Estimates, from a fitted model

Columns: ML-estimated band gap [eV]; ML-estimated linear thermal expansion coefficient [10⁻⁶/K]; ML-estimated average volume per atom [Å³ per atom]; ML-estimated Young's modulus [GPa]
Al4As4CdSe [R3m] 2.21 5.1 23.5 90
Al0.98Te0.01As0.99Cd0.02 2.24 4.3 22.8 100
Sb3Te4 0.26 16.1 32.0 45.8
CuN2 2.42 20.8 10.69 83
Ba0.25Sr0.75O 4.82 14.4 18.04 127
Ge0.7TePb0.3 0.51 14.9 29.3 42.0
Hg0.2Mg0.8Cr2S4 1.66 7.3 18.68 88
BrMoO4Tm 2.79 11.7 17.10 70
ZnFe1.97Ga0.03O4 1.93 8.0 10.64 177
BaFP 1.16 17.0 22.7 65
Sc0.94Mn0.06N 1.41 8.7 11.27 362
H3KPdSr 2.45 22.8 17.49 48.6
Tl0.99K0.01As3PbS6 1.79 18.1 24.4 32.0
Ga1.97Si0.03O3 [C2/m] 4.94 5.6 10.46 218
Ag2CoGeS4 1.93 6.6 20.8 56
K2O10Ti3Yb2 3.33 10.1 12.38 183
Gd2Se0.1S2.9 2.58 12.8 22.5 92
Cu3O5Rb4 1.34 22.4 19.41 42.6
Zn2SiTe2Se2 2.08 10.2 26.4 56
Cs0.98In0.02NiI3 [P63/mmc] 1.41 31.2 36.7 17.5
RbY0.75Al0.25S2 3.56 17.6 27.2 55
Br2C4HgO9Tl2 3.66 24.1 17.18 25.8
S0.1Si0.9 1.17 5.4 19.47 125
SeO0.08S0.92 2.13 30.6 26.7 16.3